Machine-learning estimates, not calculations

Task: estimate the ML-predicted r²SCAN+rVV10 result for lithium cobalt oxide (10-14) [R-3m] on a RbLuS2 (0001) [R-3m] substrate.
Answer: work of separation 0.31 J/m²

Q: What does ML-predicted r²SCAN+rVV10 give for tungsten (111) [Im-3m] on a LiC (112) [Immm] substrate (remark: this method failed a lab check: work of separation)?
A: The work of separation is 2.19 J/m².

Q: What does ML-predicted r²SCAN+rVV10 give for ruthenium aluminide (111) [Pm-3m] on a titanium dioxide (101) [I4_1/amd] substrate (remark: this method failed a lab check: work of separation)?
A: The work of separation is 1.62 J/m².

Q: What does ML-predicted r²SCAN+rVV10 give for Fe3Al2Si4 (001) [Cmcm] on a zirconium pentatelluride (010) [Cmcm] substrate?
A: The work of separation is 1.25 J/m².

Q: What does ML-predicted r²SCAN+rVV10 give for rubidium auride oxide (110) [Pm-3m] on an yttrium scandate (001) [Pnma] substrate?
A: The work of separation is 1.1 J/m².

Task: estimate the ML-predicted r²SCAN+rVV10 result for gallium phosphate (10-12) [P3_121] on a beryllium sulfide (110) [F-43m] substrate.
Answer: work of separation 1.07 J/m²

Q: What does ML-predicted r²SCAN+rVV10 give for P-3m1 HfTe2(0001) on Pm-3m TiIr3(111)?
A: The work of separation is 1.35 J/m².

Task: estimate the ML-predicted r²SCAN+rVV10 result for ZrRh3 (111) [Pm-3m] on an aluminum titanate (010) [Cmcm] substrate (remark: this method failed a lab check: work of separation).
Answer: work of separation 1.55 J/m²

Task: estimate the ML-predicted r²SCAN+rVV10 result for LiTl (110) [Pm-3m] on an iron (111) [Im-3m] substrate.
Answer: work of separation 2.27 J/m²

Q: What does ML-predicted r²SCAN+rVV10 give for gold (111) [Fm-3m] on a silver oxide (100) [Pn-3m] substrate (remark: this method failed a lab check: work of separation)?
A: The work of separation is 1.66 J/m².

Q: What does ML-predicted r²SCAN+rVV10 give for P4/mbm Nb3Si2(110) on Fm-3m Pd(111)?
A: The work of separation is 5.03 J/m².

Q: What does ML-predicted r²SCAN+rVV10 give for iridium monosilicide (101) [Pnma] on a copper disulfide (100) [Pa-3] substrate?
A: The work of separation is 1.34 J/m².

Task: estimate the ML-predicted r²SCAN+rVV10 result for lead iodide (0001) [P6_3mc] on a silver indium oxide (01-12) [R-3m] substrate.
Answer: work of separation 0.33 J/m²

Task: estimate the ML-predicted r²SCAN+rVV10 result for scandium arsenide (100) [Fm-3m] on a potassium niobate (100) [Amm2] substrate (remark: this method failed a lab check: work of separation).
Answer: work of separation 0.52 J/m²

Task: estimate the ML-predicted r²SCAN+rVV10 result for silver (111) [Fm-3m] on a copper dialuminide (211) [I4/mcm] substrate.
Answer: work of separation 2.11 J/m²

Q: What does ML-predicted r²SCAN+rVV10 give for zinc (0001) [P6_3/mmc] on a gallium selenide (0001) [P6_3/mmc] substrate (remark: this method failed a lab check: work of separation)?
A: The work of separation is 0.4 J/m².